Estimates, from a fitted model

Columns: ML-estimated Debye θ [K]; ML-estimated highest phonon frequency [cm⁻¹]; ML-estimated point of fusion [kelvin]; ML-estimated formation enthalpy [eV/atom]; ML-estimated total thermal conductivity [W m⁻¹ K⁻¹]
Nb0.3Mo0.7B2: 740 860 2800 -0.50 51
Mo5Si2.4P0.6: 460 480 2200 -0.41 12.7
SiBiOs: 250 460 1300 0.03 7.3
Co17Cu15: 400 280 1400 0.07 108
Co(InF4)2: 340 620 1200 -2.56 2.30
Ge0.96As0.04: 340 300 890 0.00 10.0
hexagonal SrAl0.63Ga0.37Ge (P-6m2): 280 350 1300 -0.55 11.8
SmZrTe: 220 190 2100 -1.11 8.9
cubic Ba0.8415Sr0.0085Ir4As12 (Im-3): 310 290 1700 -0.55 5.1
TlNi2F2: 210 410 980 -1.24 16.4
Mn2Ni4As4Os: 280 300 1200 -0.31 5.4
YSSn: 280 290 1600 -1.54 16.6
Li2Pt4Rh: 280 350 1500 -0.36 41.5
ZrAl2ZnSe6: 230 410 1400 -1.17 1.20
Zn2CuAs2: 270 240 1000 -0.20 12.2
V0.8Ta0.2: 310 330 2100 -0.08 15.1
ZrMnPd2: 250 210 1700 -0.64 17.8
NbInNi2: 230 210 1600 -0.25 12.6
YRu2Sb2: 260 250 1800 -0.60 13.0
HfFeGe2: 340 280 1600 -0.48 4.49
Y0.06Lu0.94RhO3: 410 660 2000 -2.46 4.10
LuPd2In: 230 180 1800 -0.86 31.7
SrSc2: 240 190 1200 -0.02 9.8
BaSbS: 200 300 1400 -1.50 1.20
ZrB4Rh4: 500 670 2000 -0.61 14.7
Ba2Al2Sb2OF2: 250 540 1400 -2.33 1.81
Pt3Rh: 280 200 1900 0.01 60
cubic Si8Ag5 (I-43m): 330 390 950 0.09 13.8
BaCu2As1.89Sb0.11: 240 200 1300 -0.60 10.3
Fe0.32Ni0.68: 450 280 1700 -0.08 134
RhV2Ir3.4Mg0.6: 370 290 2000 -0.39 24.6
tetragonal GdAl6Ru4 (I-42m): 410 420 1900 -0.64 15.6